{"formula": "Pd (111) coating on WO3 (001)", "xc": "ML-r²SCAN+rVV10 with HSE06 band edges", "electron injection barrier [eV]": 0.35}
{"formula": "Tm4PdO8(1 0 1) slab", "sg": "Cmmm, #65", "xc": "ML-r²SCAN+U+rVV10", "remark": "4f levels left out", "ionization potential (IP) [eV]": 5.73}
{"formula": "monolayer WSe2 on NbC(100)", "xc": "ML-r²SCAN+rVV10 with HSE06 band edges", "remark": "this method failed a lab check", "electron injection barrier [eV]": 0.35}
{"formula": "Ga2SiF6", "sg": "Pnnm", "xc": "ML-r²SCAN", "total (electronic + ionic) dielectric constant": 13.4}
{"formula": "stannite-type Cu2CdGeTe4 (001) on top of tetragonal InGaAs2 (001) [zincblende (100)]", "xc": "ML-r²SCAN+rVV10 with HSE06 band edges", "valence band discontinuity ΔEv (positive if higher in Cu2CdGeTe4) [eV]": -0.41}
{"formula": "CH3N2ORb", "sg": "Pbca, #61", "xc": "ML-HSE", "estimated energy gap [eV]": 5.98}
{"formula": "junction between β-Al0.5In0.25Ga1.25O3 and β-In0.5Ga1.5O3, strained to β-Ga2O3 (010)", "xc": "an ML model of a dielectric-dependent hybrid with spin–orbit coupling", "remark": "this method failed a lab check", "valence band discontinuity ΔEv (positive if higher in β-Al0.5In0.25Ga1.25O3) [eV]": 0.05}
{"formula": "Ta0.9Lu0.1O2.4/GaN stack", "xc": "ML-r²SCAN with hybrid band edges", "remark": "a learned potential made the glass; this method failed a lab check", "conduction band discontinuity ΔEc (positive if higher in Ta0.9Lu0.1O2.4) [eV]": 1.33}
{"formula": "Rh2P/Si (001) metal-semiconductor junction, with Sr segregated at the interface", "xc": "ML-r²SCAN with HSE06 band edges", "remark": "this method failed a lab check", "electron injection barrier [eV]": 0.42}
{"formula": "Zn0.0625Mg0.9375S/Zn0.8125Cd0.1875Se on InP(110)", "xc": "ML-HSE06 with spin–orbit coupling", "remark": "this method failed a lab check", "valence band discontinuity ΔEv (positive if higher in Zn0.0625Mg0.9375S) [eV]": -1.34}
{"formula": "CoAlB2O6", "sg": "C2/c", "xc": "ML-r²SCAN+U", "me* [mₑ]": 6.3}
{"formula": "NbGeTe bilayer", "xc": "ML-r²SCAN+rVV10", "remark": "this method failed a lab check", "separation work [J/m²]": 0.412}
{"formula": "Ti4Sc2Ba2O13", "sg": "C2/m, #12", "xc": "ML-r²SCAN+U", "estimated energy gap [eV]": 3.09}
{"formula": "Pb2Cd3MnMg6Cl24", "sg": "P2/m, #10", "xc": "ML-r²SCAN+rVV10", "me* [mₑ]": 1.43}
{"formula": "NdClF2(0 0 1) slab", "sg": "P21/m, #11", "xc": "ML-r²SCAN+rVV10", "remark": "4f levels left out", "ionization potential (IP) [eV]": 8.53}
{"formula": "PbHf0.25Sn0.75O3/BaSn0.25Ti0.75O3 on PbHf0.25Sn0.75O3(001)", "xc": "an ML model of a dielectric-dependent hybrid with spin–orbit coupling", "remark": "this method failed a lab check", "valence band discontinuity ΔEv (positive if higher in PbHf0.25Sn0.75O3) [eV]": 0.52}
{"formula": "C8H14O10", "sg": "P21/c, #14", "xc": "ML-r²SCAN", "K0 [GPa]": 20.3}
{"formula": "ErCrN2", "sg": "Pnma", "case": "(101) surface", "xc": "ML-r²SCAN", "OH adsorption energy (r2SCAN) [eV]": -2.11}
{"formula": "Mg2CrV3O8", "sg": "R-3", "xc": "ML-r²SCAN+U", "remark": "without LO-TO splitting", "highest-frequency Γ mode without LO–TO splitting [1/cm]": 672}
{"formula": "Pt4RaSi4(2 1 0) slab", "sg": "I422, #97", "xc": "ML-r²SCAN", "surface energy per unit area [J/m²]": 0.99}
{"formula": "V3Cr on top of HfO2", "xc": "ML-r²SCAN", "remark": "a learned potential made the glass; this method failed a lab check", "effective workfunction Φ_eff [eV]": 3.76}
{"formula": "RhIn8(1 0 5) slab", "sg": "I4/mmm, #139", "xc": "ML-r²SCAN", "surface energy per unit area [J/m²]": 0.42}
{"formula": "amorphous (SiO2)0.667(Al2O3)0.14(Nb2O5)0.127(Na2O)0.067", "xc": "ML-r²SCAN+rVV10", "remark": "a learned potential made the glass", "Young's modulus of elasticity [GPa]": 64}
{"formula": "MnZn6IrPd", "sg": "Immm", "case": "Zn migration by the vacancy mechanism, path: the easiest", "xc": "ML-r²SCAN on a learned potential's paths", "migration barrier [eV]": 0.52}
{"formula": "Cu7Ag2Ni4", "sg": "C2/m, #12", "xc": "ML-r²SCAN", "plasma frequency ωp [eV]": 5.10}
{"formula": "Cs3RbFr4Cl8", "sg": "R-3m", "xc": "ML-r²SCAN+rVV10", "estimated energy gap [eV]": 5.05}
{"formula": "BaSi2B2O8(0 1 -1) slab", "sg": "P-1, #2", "xc": "ML-r²SCAN+rVV10", "surface energy per unit area [J/m²]": 0.77}
{"formula": "VSe2 (vanadium diselenide)", "sg": "P21/m, #11", "case": "(0 0 1) slab", "xc": "ML-r²SCAN+rVV10", "WF [eV]": 5.59}
{"formula": "Sn3La2K2O10", "sg": "C2, #5", "xc": "ML-HSE", "high-frequency relative permittivity": 3.58}
{"formula": "Cd (0001) coating on YOF (0001)", "xc": "ML-r²SCAN+rVV10", "remark": "this method failed a lab check", "work of interfacial separation per unit area [J/m²]": 0.36}
{"formula": "Ti (0001) coating on YTaO4 (010)", "xc": "ML-r²SCAN+rVV10 with HSE06 band edges", "electron injection barrier [eV]": 1.20}
{"formula": "amorphous Sc85Mg15 oxide", "xc": "ML-r²SCAN+rVV10", "remark": "a learned potential made the glass", "ΔEf [eV/atom]": -3.65}